* monoclinic Rb₂CsYBr₆ (P2₁/c, No. 14): ML-r2SCAN+rVV10 shifted to the HSE06 gap direct absorption edge (α = 10 μm⁻¹) 6.0 eV
* monoclinic C₆H₁₀BF₄N₃O₂ (P2₁, No. 4): ML-r2SCAN+rVV10 shifted to the HSE06 gap direct absorption edge (α = 10 μm⁻¹) 5.8 eV
* trigonal Na₂La₂Tl₂VPO₁₂ (P3̄m1, No. 164): ML-r2SCAN shifted to the HSE06 gap direct absorption edge (α = 10 μm⁻¹) 4.0 eV
* Sr2CaLa3CuAg2Se9 (P-1): ML-r2SCAN+rVV10 shifted to the HSE06 gap direct absorption edge (α = 10 μm⁻¹) 3.1 eV
* monoclinic FrAuCl₄ (C2/c, No. 15): ML-r2SCAN+rVV10 shifted to the HSE06 gap direct absorption edge (α = 10 μm⁻¹) 3.4 eV
* monoclinic CaYFeTaO₆ (Pc, No. 7): ML-r2SCAN+U shifted to the HSE06 gap direct absorption edge (α = 10 μm⁻¹) 4.4 eV
* monoclinic Zn₂Hg₂PuN₄ (C2/m, No. 12): ML-r2SCAN shifted to the HSE06 gap direct absorption edge (α = 10 μm⁻¹) 1.9 eV
* triclinic Cu₂P₂O₇ (copper(II) pyrophosphate) (P1̄, No. 2): ML-r2SCAN+rVV10 shifted to the HSE06 gap direct absorption edge (α = 10 μm⁻¹) 4.3 eV
* triclinic N₁₀H₁₂Al₂Se₄W (P1̄, No. 2): ML-r2SCAN+rVV10 shifted to the HSE06 gap direct absorption edge (α = 10 μm⁻¹) 3.2 eV
* orthorhombic Ba₂InSb₂F (P2₁2₁2₁, No. 19): ML-r2SCAN+rVV10 shifted to the HSE06 gap direct absorption edge (α = 10 μm⁻¹) 2.0 eV
* CsNi(SeO4)F (P-1): ML-r2SCAN+U shifted to the HSE06 gap direct absorption edge (α = 10 μm⁻¹) 6.2 eV
* tetragonal Ba₂UF₈ (I4/mmm, No. 139): ML-r2SCAN+U shifted to the HSE06 gap direct absorption edge (α = 10 μm⁻¹) 7.3 eV
* C4H6TmO5 (Pmn21): ML-r2SCAN+rVV10 shifted to the HSE06 gap direct absorption edge (α = 10 μm⁻¹) 7.2 eV
* Mg2MnZrO6 (Fm-3m): ML-r2SCAN+U shifted to the HSE06 gap direct absorption edge (α = 10 μm⁻¹) 4.1 eV
* monoclinic C₅H₄BrClCaAs (P2₁/c, No. 14): ML-r2SCAN+rVV10 shifted to the HSE06 gap direct absorption edge (α = 10 μm⁻¹) 3.9 eV
* Al3H8ON2 (Fdd2): ML-r2SCAN+rVV10 shifted to the HSE06 gap direct absorption edge (α = 10 μm⁻¹) 6.1 eV
* MgScO(BO3) (Pnma): ML-r2SCAN shifted to the HSE06 gap direct absorption edge (α = 10 μm⁻¹) 6.9 eV
* triclinic C₁₄H₁₈P₂S₆ (P1̄, No. 2): ML-r2SCAN+rVV10 shifted to the HSE06 gap direct absorption edge (α = 10 μm⁻¹) 3.9 eV
* triclinic KLa₃Cu₃BiSe₅ (P1, No. 1): ML-r2SCAN+rVV10 shifted to the HSE06 gap direct absorption edge (α = 10 μm⁻¹) 2.1 eV
* orthorhombic Dy(SeO₃)I (Pnma, No. 62): ML-r2SCAN shifted to the HSE06 gap direct absorption edge (α = 10 μm⁻¹) 5.0 eV
* AlNbF8 (Pm): ML-r2SCAN+rVV10 shifted to the HSE06 gap direct absorption edge (α = 10 μm⁻¹) 7.2 eV
* rhombohedral Y₆WO₁₂ (R3̄, No. 148): ML-r2SCAN shifted to the HSE06 gap direct absorption edge (α = 10 μm⁻¹) 5.0 eV
* Mn7Fe16O32 (P-1): ML-r2SCAN+U shifted to the HSE06 gap direct absorption edge (α = 10 μm⁻¹) 2.6 eV
* monoclinic NiSn(AsO₄)₂ (P2₁/m, No. 11): ML-r2SCAN+U shifted to the HSE06 gap direct absorption edge (α = 10 μm⁻¹) 5.4 eV
* monoclinic Be₂Sn₂As₃P (C2, No. 5): ML-r2SCAN+rVV10 shifted to the HSE06 gap direct absorption edge (α = 10 μm⁻¹) 2.5 eV
* rhombohedral Cs₄Y₃AlI₁₆ (R3c, No. 161): ML-r2SCAN+rVV10 shifted to the HSE06 gap direct absorption edge (α = 10 μm⁻¹) 3.9 eV
* HI (Cmc21): ML-r2SCAN+rVV10 shifted to the HSE06 gap direct absorption edge (α = 10 μm⁻¹) 5.0 eV
* Ra2NdFeO5 (P21/c): ML-r2SCAN+U shifted to the HSE06 gap direct absorption edge (α = 10 μm⁻¹) 4.9 eV
* C4H12Cl4S2Sn (P21/c): ML-r2SCAN+rVV10 shifted to the HSE06 gap direct absorption edge (α = 10 μm⁻¹) 4.6 eV
* trigonal Cs₁₀Pu₃HgBr₂Cl₂₂ (P31m, No. 157): ML-r2SCAN+rVV10 shifted to the HSE06 gap direct absorption edge (α = 10 μm⁻¹) 3.5 eV
* orthorhombic BaLaCuTiO₆ (Pma2, No. 28): ML-r2SCAN+U shifted to the HSE06 gap direct absorption edge (α = 10 μm⁻¹) 2.2 eV
* triclinic Si₁₄H₁₆N₆NiO₄S₂ (P1̄, No. 2): ML-r2SCAN+rVV10 shifted to the HSE06 gap direct absorption edge (α = 10 μm⁻¹) 4.3 eV